ML-DFT-PBEsol predicts that K2InAu2 in Immm has a formation energy of -0.26 eV/atom.
ML-r²SCAN+rVV10 with HSE06 band edges gives lithium incorporated on the selenium sublattice in ZrSeS in #156 (growth conditions most conducive to defect formation) (remark: further charges may be stable) a formation energy with Fermi level in mid gap of 0.64 eV.
ML-r²SCAN with HSE06 band edges gives the interface between Rh2Sn and ZnTe(110) (remark: this method failed a lab check) an electron barrier of 1.22 eV.
ML-r²SCAN+rVV10 gives a cubic Cu(110)/tetragonal HgCdTe2(001) [zincblende (100)] junction (remark: this method failed a lab check) a work of separation of 1.35 J/m².